Machine-learning estimates for materials that may not exist (not simulated directly):

[ML-r2SCAN+rVV10 with HSE06 band edges] In(101)/MgWO4(−111) stack: Schottky barrier height for electrons = 0.46 eV
[ML-r2SCAN+rVV10 with HSE06 band edges] In(101)/β-gallia-structured Al2O3(100) stack: Schottky barrier height for electrons = 2.43 eV
[ML-r2SCAN+rVV10 with HSE06 band edges] CuPd(110)/BaO-terminated BaTiO3(001) stack: Schottky barrier height for electrons = 1.97 eV
[ML-r2SCAN+rVV10 with HSE06 band edges] In(101)/MgF2(101) stack: Schottky barrier height for electrons = 2.68 eV
[ML-r2SCAN+rVV10 with HSE06 band edges] Ag(001)/YF3(111) stack: Schottky barrier height for electrons = 4.05 eV
[ML-r2SCAN+rVV10 with HSE06 band edges] Cu3Au(111)/CeO2(111) stack: Schottky barrier height for electrons = 0.82 eV
[ML-r2SCAN+rVV10 with HSE06 band edges] CuPd(110)/CaWO4(112) stack: Schottky barrier height for electrons = 1.68 eV
[ML-r2SCAN+rVV10 with HSE06 band edges] Cr(110) on MgTiO3(0001) (ilmenite structure): Schottky barrier height for electrons = 0.70 eV
[ML-r2SCAN+rVV10 with HSE06 band edges] Ba(110)/BeO(11−20) stack: Schottky barrier height for electrons = 3.44 eV
[ML-r2SCAN+rVV10 with HSE06 band edges] Ir(111)/SrF2(111) stack: Schottky barrier height for electrons = 4.30 eV
[ML-r2SCAN+rVV10 with HSE06 band edges] RuAl(110)/Bi2O3(010) stack: Schottky barrier height for electrons = 1.15 eV
[ML-r2SCAN+rVV10 with HSE06 band edges] La(111)/LaInO3(010) stack: Schottky barrier height for electrons = 0.88 eV
[ML-r2SCAN+rVV10 with HSE06 band edges] Sb(0001)/BaWO4(001) stack: Schottky barrier height for electrons = 2.57 eV
[ML-r2SCAN+rVV10 with HSE06 band edges] Pd(111)/LaInO3(010) stack: Schottky barrier height for electrons = 2.51 eV
[ML-r2SCAN+rVV10 with HSE06 band edges] Al3Sc(111)/LaScO3(100) stack: Schottky barrier height for electrons = 1.80 eV
[ML-r2SCAN+rVV10 with HSE06 band edges] Ni(001)/InTaO4(−111) stack: Schottky barrier height for electrons = 2.01 eV